Note: every value here is a machine-learned estimate of the named method's result; none was calculated or measured. Some random noise has been added.

Note on P on the Si sublattice where SrSi meets SiGe(110) (remark: an idealized interface): segregation energy with surrogate r²SCAN is about -1.6 eV.
Property: interfacial segregation energy (energy at the preferred interface site, taking the semiconductor interior as zero); system: In on the Ge sublattice at the buried interface of ScGe-covered Ge(111) (remark: an idealized interface); surrogate r²SCAN value: about -0.82 eV.
The surrogate r²SCAN data give the segregation energy (negative when the best interface site is more stable than a site inside the semiconductor) for the Se_Si substitutional defect at the boundary between Si(110) and a film of Ni2Ge (Co2Si type) (remark: an idealized interface) as -2.05 eV.
The predicted interface segregation energy (lowest-energy interface site minus semiconductor bulk site) for As substituting for Si located at the Si(110)/Lu boundary (remark: an idealized interface), using surrogate r²SCAN, is about -1.7 eV.
Surrogate r²SCAN | a substitutional Bi atom where Ta2Si meets Si(100) (remark: an idealized interface) | segregation energy (energy change on moving the dopant from inside the semiconductor to its most stable interface site) | -0.7 eV
Within surrogate r²SCAN, the dopant segregation energy (positive if the dopant prefers the semiconductor interior to every interface site) for Hf at an interstitial site at the interface that Ge(100) forms with YSi (remark: an idealized interface) comes to -0.8 eV.
